Surrogate-model predictions

When a film of A15 Nb3Au(100) on monoclinic HfTe3(001) is calculated with ML-predicted r2SCAN+rVV10, the interfacial work of separation is 2.17 J/m^2.
We ran ML-predicted r2SCAN+rVV10 on the Al2SiO5(001)/TiAl(101) interface (remark: this method failed a lab check: a work of adhesion's change between two substrates) and found that its interfacial work of separation is 1.26 J/m^2.
When P4mm PbTiO3(100) on Pnma LaScO3(100) is calculated with ML-predicted r2SCAN+rVV10, the interfacial work of separation is 1.84 J/m^2.
When Pnnm NiSb2(010) on Cmcm ZrSi(010) is calculated with ML-predicted r2SCAN+rVV10, the interfacial work of separation is 1.25 J/m^2.
We ran ML-predicted r2SCAN+rVV10 on a film of marcasite-type NiSb2(010) on rhombohedral LaAlO3(10-14) (remark: this method failed a lab check: work of separation) and found that its interfacial work of separation is 0.86 J/m^2.
We ran ML-predicted r2SCAN+rVV10 on R-3m RbLuSe2(0001) on Ibam Ba2ZnBi2(110) and found that its interfacial work of separation is 0.6 J/m^2.
When a film of trigonal Ta2C(01-11) on CrB-type TaB(001) is calculated with ML-predicted r2SCAN+rVV10, the interfacial work of separation is 4.71 J/m^2.
When a film of cubic RuAl(110) on tetragonal CdSnP2(110) is calculated with ML-predicted r2SCAN+rVV10 (remark: this method failed a lab check: work of separation), the interfacial work of separation is 2.51 J/m^2.